Within ML-r2SCAN+rVV10, melt-quenched amorphous SnO2–Al2O3–GeO2 (74.8 mol% SnO2, 22.7 mol% Al2O3, 2.5 mol% GeO2) (remark: a learned potential made the glass) is found to have a Young's modulus (Y) of 144 GPa.